Estimates, from a fitted model

ML-estimated formation enthalpy [eV/atom]
NdNaRb₂Cl₆ (space group Fm3̄m, #225): -2.43
Sr₂Br: -1.33
In₃Zr₅: -0.42
Cs2LiPrCl6: -2.50
PbNa₆O₄: -1.44
Ba3O7Br2N2: -1.77
DyNb: 0.02
Cs2CCl3: -1.50
Ta₀.₀₇Ti₀.₉₃: -0.01
Co2Bi4W3O14: -1.66
Y₃AlS₆ (space group Cmc2₁, #36): -2.13
Cs3AlSb2: -0.58
CsH₃F₄: -2.04
Zr₃As₄ (space group R3̄m, #166): -1.13
Co₂SiO₄F₂: -2.19
Ca₃P₂: -1.28
TlCu: 0.09
BaCo2As4P2: -0.53
TbNaH₂N₂: -0.80
CoRuNb₂ (space group Pm3̄m, #221): -0.20
KBaF3 (space group Pnma): -3.69
CuH₆SeO₇: -0.96
HfSiTe₄: -0.59
MoGa₂: -0.17
K₇N₂Br: -0.46
Ag₃SbSe₃: -0.18
PdRb₂Cl₄: -1.65
Co₃Cu₂Sb₅Sr: -0.30
ScLuO₃: -3.91
BiS₀.₂₂Se₀.₇₈I: -0.36
Al₅C₃As: -0.35
NiSc₂ (space group Fddd, #70): -0.38